Surrogate-model predictions

ML-estimated r2SCAN+rVV10 predicts that Pm-3n Nb3Au(111) on P-3m1 PtSe2(0001) has an interface separation energy of 2.59 J m⁻².

ML-estimated r2SCAN+rVV10 gives a NbGe2 (10-10) [P6222]/MnF2 (110) [P42/mnm] junction (remark: this method failed a lab check: work of separation) an interface separation energy of 1.25 J m⁻².

ML-estimated r2SCAN+rVV10 predicts that a PtIn2 (110) [Fm-3m]/Ag3Sn (001) [Pmmn] junction has an interface separation energy of 1.59 J m⁻².

ML-estimated r2SCAN+rVV10 predicts that a RbCl (100) [Fm-3m]/AlP (110) [F-43m] junction has an interface separation energy of 0.3 J m⁻².

ML-estimated r2SCAN+rVV10 predicts that a Co (10-10) [P63/mmc]/RuAl (100) [Pm-3m] junction has an interface separation energy of 4.41 J m⁻².

ML-estimated r2SCAN+rVV10 gives a Co2MnSi (111) [Fm-3m]/BaZnOS (110) [Cmcm] junction (remark: this method failed a lab check: work of separation) an interface separation energy of 2.11 J m⁻².

ML-estimated r2SCAN+rVV10 gives a LaTe (100) [Fm-3m]/HfZrO4 (001) [P-1] [baddeleyite (001)] junction (remark: this method failed a lab check: work of separation) an interface separation energy of 1.03 J m⁻².

ML-estimated r2SCAN+rVV10 predicts that a Hf5Te4 (110) [I4/m]/ErSb (100) [Fm-3m] junction has an interface separation energy of 0.83 J m⁻².

ML-estimated r2SCAN+rVV10 gives an Ir3Si4 (100) [Pnma]/LuMg (100) [Pm-3m] junction an interface separation energy of 4.2 J m⁻².

ML-estimated r2SCAN+rVV10 predicts that R-3m Y2C(0001) on P63/mmc PdTe(0001) has an interface separation energy of 3.18 J m⁻².

ML-estimated r2SCAN+rVV10 predicts that a Hf5Ge3 (0001) [P63/mcm]/TlCl (110) [Pm-3m] junction (remark: this method failed a lab check: work of separation) has an interface separation energy of 1.4 J m⁻².

ML-estimated r2SCAN+rVV10 predicts that the Ag (111)–MgB2 (10−11) (aluminium diboride type) interface (remark: this method has passed no lab check, and failed one on pairs that react) has a work of interfacial separation per unit area of 1.9 J m⁻².

ML-estimated r2SCAN+rVV10 gives a Ba2Nb5O9 (001) [P4/mmm]/FeSe2 (101) [Pnnm] junction (remark: this method failed a lab check: work of separation) an interface separation energy of 1.25 J m⁻².

ML-estimated r2SCAN+rVV10 gives P43212 ZnP2(001) on R-3m BaGeF6(10-10) an interface separation energy of 0.4 J m⁻².

ML-estimated r2SCAN+rVV10 predicts that a Sc2O2S (0001) [P63/mmc]/NaBr (100) [Fm-3m] junction has an interface separation energy of 0.26 J m⁻².

ML-estimated r2SCAN+rVV10 gives Pm-3m HoHg(100) on P63/mmc Zr(0001) an interface separation energy of 2.92 J m⁻².